{"compound": "Ni alloyed with Hf (T = 850 K)", "method": "ML-DFT-r2SCAN", "ΔG_seg (bulk → GB) [eV]": -0.88}
{"compound": "MnTa6Si2", "space_group": "No. 123", "system": "(112) slab", "method": "ML-DFT-r2SCAN", "*NH3 adsorption energy ΔE from r2SCAN [eV]": -1.39}
{"compound": "amorphous Hf48Ta40Al12 oxide", "method": "ML-r²SCAN+rVV10", "remark": "a learned potential made the glass", "Young's modulus (Y) [GPa]": 123}
{"compound": "chalcopyrite magnesium germanium phosphide", "system": "Al_{Ge}", "method": "ML-r²SCAN with HSE06 band edges", "remark": "further charges may be stable", "E(−/0) - E_VBM [eV]": 0.11}
{"compound": "H2C3O", "space_group": "No. 122", "method": "ML-DFT-HSE06", "E_f [eV/atom]": -0.17}
{"compound": "glassy (SiO2)0.795(Y2O3)0.102(Al2O3)0.102", "method": "an ML model of a learned potential", "density (d) [g/cm^3]": 2.77}
{"compound": "glassy (ZrO2)0.734(P2O5)0.209(Ga2O3)0.057", "method": "ML-r²SCAN+rVV10", "remark": "a learned potential made the glass", "mass per unit volume [g/cm^3]": 4.28}
{"compound": "Ce(001) coating on Sc2O3(110)", "method": "ML-r²SCAN+rVV10", "remark": "this method failed a lab check", "ideal work of separation (W_sep) [J m⁻²]": 1.53}
{"compound": "TaNb4C4", "space_group": "No. 12", "system": "(023) slab", "method": "ML-RPBE", "E_ads(N) from RPBE [eV]": -2.12}
{"compound": "Sr2Ga2S5", "space_group": "No. 61", "system": "300 K", "method": "ML-DFT-r2SCAN", "κ_lat without phonon-isotope scattering [W/(m·K)]": 1.44}
{"compound": "aluminum (Al)", "space_group": "No. 194", "system": "isolated O solute atom", "method": "ML-DFT-r2SCAN", "impurity solution energy relative to its pure element [eV]": -2.02}
{"compound": "Zr5TaC4", "space_group": "No. 12", "method": "ML-DFT-r2SCAN", "shear modulus μ [GPa]": 93}
{"compound": "Cu3VTe3S", "space_group": "No. 160", "method": "ML-DFT-r2SCAN", "hole effective mass [m_0]": 0.46}
{"compound": "glassy (ZrO2)0.96(TiO2)0.04", "method": "ML-DFT-r2SCAN", "remark": "a learned potential made the glass", "εs": 24.4}
{"compound": "Cr18Ga2Fe3Cu3B2O36", "space_group": "No. 2", "method": "ML-r²SCAN, averaged at 300 K, over all directions", "direction-averaged hole mass [m_0]": 24.4}
{"compound": "NiCd7Te8", "space_group": "No. 216", "system": "tellurium diffusing interstitially, path: the easiest", "method": "ML-r²SCAN+rVV10 on a learned potential's paths", "diffusion barrier [eV]": 0.32}
{"compound": "tetragonal TiAl3(101) grown on hexagonal C(0001)", "method": "ML-r²SCAN+rVV10", "remark": "this method failed a lab check", "separation work [J m⁻²]": 0.44}
{"compound": "zirconium nitride iodide (ZrNI)", "space_group": "No. 59", "system": "(001) slab", "method": "ML-DFT-r2SCAN", "IP [eV]": 5.98}
{"compound": "Dy2Mn3NbVCo7", "space_group": "R3m", "method": "ML-DFT-r2SCAN", "intrinsic resistivity at 300 K [μΩ·cm]": 66}
{"compound": "lanthanum pentaphosphate (LaP5O14)", "space_group": "No. 53", "method": "ML-DFT-r2SCAN", "clamped-ion permittivity ε∞ computed with the r2SCAN functional": 2.56}
{"compound": "glassy (TiO2)0.727(Y2O3)0.136(SiO2)0.136", "method": "ML-DFT-r2SCAN", "remark": "a learned potential made the glass", "estimated bandgap energy with band tails included [eV]": 3.06}
{"compound": "junction between InxGa1−xAs (x = 0.3125) and Hg0.25Cd0.1875Mg0.5625S on GaAs(001)", "method": "ML-HSE06 + spin-orbit coupling", "remark": "this method failed a lab check", "valence band offset Ev(first layer) − Ev(second layer) [eV]": 1.72}
{"compound": "full-Heusler Fe2MnGe", "method": "ML-DFT-PBEsol", "intrinsic resistivity at 300 K [μΩ·cm]": 75}
{"compound": "KBa2Fe2F11", "space_group": "No. 139", "method": "ML-r²SCAN+U", "CBM effective mass [m_0]": 44}